Surrogate-model predictions

Calculations on the 1NN complex of Mn at an interstitial site with Te on the O sublattice in ferroelectric orthorhombic HfO2 with ML-estimated HSE06 yield a binding energy (positive if they attract) (Te_O(-1) + Mn_i(-2) → Te_O–Mn_i(-3)) of 0.82 eV.